ML-r2SCAN gives the Al₃W–amorphous SiO₂ interface (remark: a learned potential made the glass) an unrelaxed Wad of 0.67 J/m^2.
ML-r2SCAN predicts that crystalline TaVN2 on amorphous ZrO2 with 2 O/nm² between them (remark: a learned potential made the glass) has an unrelaxed Wad of 3.56 J/m^2.
ML-r2SCAN predicts that MoSb on amorphous Al2O3 (remark: a learned potential made the glass) has an unrelaxed Wad of 0.25 J/m^2.
ML-r2SCAN predicts that the Ni₃Ti–amorphous SiO₂ interface (remark: a learned potential made the glass) has an unrelaxed Wad of 1.20 J/m^2.
ML-r2SCAN gives the Hf₃Sr–amorphous SiO₂ interface (remark: a learned potential made the glass) an unrelaxed Wad of 2.60 J/m^2.
ML-r2SCAN predicts that Y3Mo on amorphous HfO2 (remark: a learned potential made the glass) has an unrelaxed Wad of 3.56 J/m^2.
ML-r2SCAN predicts that the Os₃Pt–amorphous Al₂O₃ interface (remark: a learned potential made the glass) has an unrelaxed Wad of 1.52 J/m^2.
ML-r2SCAN predicts that Tl3Hf on amorphous ZrO2 with 7 O/nm² between them (remark: a learned potential made the glass) has an unrelaxed Wad of 3.42 J/m^2.
ML-r2SCAN gives the largely disordered Cd₃W–amorphous ZrO₂ interface (remark: a learned potential made the glass) an unrelaxed Wad of 1.23 J/m^2.
ML-r2SCAN predicts that the crystalline Mo₃Fe–amorphous Al₂O₃ interface (remark: a learned potential made the glass) has an unrelaxed Wad of 2.32 J/m^2.
ML-r2SCAN predicts that the Zr₃Nb–amorphous ZrO₂ interface (remark: a learned potential made the glass) has an unrelaxed Wad of 4.14 J/m^2.
ML-r2SCAN predicts that the Sb₃Mo–amorphous ZrO₂ interface (remark: a learned potential made the glass) has an unrelaxed Wad of 0.29 J/m^2.
ML-r2SCAN predicts that the crystalline Ru₃W–amorphous Al₂O₃ interface (remark: a learned potential made the glass) has an unrelaxed Wad of 1.84 J/m^2.
ML-r2SCAN predicts that Al3Pd on amorphous HfO2 with 7 O/nm² between them (remark: a learned potential made the glass) has an unrelaxed Wad of 3.43 J/m^2.
ML-r2SCAN gives the Ba₃Ti–amorphous Al₂O₃ interface (remark: a learned potential made the glass) an unrelaxed Wad of 2.59 J/m^2.
ML-r2SCAN predicts that the crystalline Rh₃Mg–amorphous ZrO₂ interface (remark: a learned potential made the glass) has an unrelaxed Wad of 2.42 J/m^2.